Estimates, from a fitted model

# ML-estimated lattice thermal conductivity [W/(m K)]; ML-estimated polycrystalline shear modulus [gigapascals]
Ca0.98Fe4Sb11.5As0.58 = 1.6, 52
Ca3.35Pr0.6336Ba0.0264Bi3 = 1.3, 24
RuSi0.06Sb2Te0.94 = 1.6, 39
LuNi0.91Co0.09Sb = 4.1, 62
LaAg0.2Cu0.2Te2 = 0.8, 25
Y3Zn2Sb6 = 1.9, 32
Tb2Mg3Mn6As8 = 3.3, 37
trigonal Nd2SeS2 (space group #164) = 4.6, 33
ZnCd2As2 = 0.8, 22
CrP0.48Sb0.52 = 9, 70
CaSi8Ti4 = 9, 100
CaNaP = 2.7, 31
YbCa2Sb2 = 2.0, 26
ScV2Ge4 = 5.3, 80
ScFeSn = 6.3, 51
Pb0.98Nb0.02Se = 1.7, 26